Machine-learning estimates for possibly hypothetical materials

According to ML-r2SCAN, HgBTeS (Pm) has a r2SCAN high-frequency relative permittivity of 9.1. At the ML-r²SCAN with hybrid band edges level, an amorphous Hf0.6Ga0.4O1.1N0.47/GaN gate stack (remark: a learned potential made the glass; this method failed a lab check) shows an electron injection barrier of 1.08 eV. According to ML-r2SCAN, MnPtS4 (Imma) has a modulus of elasticity in shear of 28.9 GPa. According to ML-r2SCAN, the CeIr2Co(10-13) surface (P6222) has a surface energy of 1.85 J/m². According to ML-r2SCAN, Ba3Ga2Ge3 (Cmcm) has a formation enthalpy of -0.59 eV atom⁻¹. According to ML-HSE06, non-crystalline Si-Ta-Sc-O-N (cation ratio Si:Ta:Sc = 63:28:9, N/(N+O) = 0.3) (remark: a learned potential made the glass) has a predicted band gap including tail states of 3.59 eV. According to ML-r2SCAN, Mo2Ti3Ge4 (P21/c) has a predicted band gap of 0.00 eV. At the ML-r²SCAN+rVV10 level, rhombohedral PtCoO2(0001) on top of cubic CoAl2O4(110) (remark: this method failed a lab check) shows an interfacial work of separation of 3.09 J/m². At the ML-r²SCAN+rVV10 level, non-crystalline Ga–Te–Se (8 at.% Ga, 73 at.% Te and 19 at.% Se) (remark: a learned potential made the glass) shows a density (d) of 5.46 g/cm³. At the ML-HSE06 level, Al6Zn3Co6C7 (R3m) shows a predicted band gap of 0.00 eV. According to ML-r2SCAN, non-crystalline Al-Si-O-N (cation ratio Al:Si = 71:29, N/(N+O) = 0.23) (remark: a learned potential made the glass) has an energy of formation per atom of -2.57 eV atom⁻¹. At the ML-r2SCAN level, the Tb21In11Si8(10-10) surface (P-62m) shows an electron work function of 3.79 eV. According to ML-r²SCAN+rVV10, the Cu(111)/MoSi2(001) (molybdenum disilicide structure) interface (remark: this method failed a lab check) has an interfacial work of separation of 3.31 J/m². According to ML-r²SCAN+rVV10, Hf2CS (P63/mmc) has a plasma frequency of 3.38 eV. At the ML-r2SCAN level, the (010) surface of Cu6Zn6In (Immm) shows an energy of adsorption of OH (r²SCAN meta-GGA) of -0.50 eV. According to ML-GW (G₀W₀@r²SCAN), SrGa2O4 (Imma) has a predicted band gap of 4.60 eV.